Machine-learning estimates

We ran ML-DFT (r2SCAN) on CsK₂F₃·2H₂O [C2/c] and found that its electronic dielectric constant is 2.08.
When CaLaO(AlO3) [Pnma] is calculated with ML-DFT (r2SCAN), the electronic dielectric constant is 3.49.
We ran ML-r2SCAN and r2SCAN+rVV10 on ordered SrLiInSe₀.₅S₂.₅ [P2/c] and found that its electronic dielectric constant is 5.16.
We ran ML-r2SCAN+U and HSE06 on Pb₂Mn₃Mg₃SrF₁₈ [R3] and found that its electronic dielectric constant is 2.42.
We ran ML-hybrid DFT (HSE06) on ordered K₀.₅Na₀.₅InCl₄ [I4̄] and found that its electronic dielectric constant is 2.70.
We ran ML-DFT (r2SCAN) on LuAl3C3 [P63/mmc] and found that its electronic dielectric constant is 10.0.
We ran ML-hybrid DFT (HSE06) on TeS₇ [P3₁21] and found that its electronic dielectric constant is 5.54.
When WYN₃ [Cm] is calculated with ML-HSE06, on the structure from r2SCAN, the electronic dielectric constant is 6.80.
We ran ML-DFT (r2SCAN) on strontium aluminate (SrAl₂O₄) [P6₁22] and found that its r2SCAN-calculated ε_inf is 2.75.
When Ni11Fe2O14 [P-1] is calculated with ML-r2SCAN+U and HSE06, the electronic dielectric constant is 5.22.
When ordered Rb₀.₂₅K₀.₅Li₀.₂₅Pb [P1̄] is calculated with ML-hybrid DFT (HSE06), the electronic dielectric constant is 12.1.
We ran ML-DFT (r2SCAN) on ordered Al₀.₄Ga₀.₆Ag₃S₃ [I4̄2d] and found that its electronic dielectric constant is 7.03.
We ran ML-hybrid DFT (HSE06) on YBrF₂ [P2₁/m] and found that its electronic dielectric constant is 3.12.
When C₂₄H₂₈N₂O₆ [P1̄] is calculated with ML-DFT (r2SCAN), the r2SCAN-calculated ε_inf is 2.88.
When Ac₂H₂TeS [P2₁3] is calculated with ML-HSE06+D3, the electronic dielectric constant is 6.57.
When BPb₂W₄O₁₇ [P1̄] is calculated with ML-DFT (r2SCAN), the electronic dielectric constant is 5.10.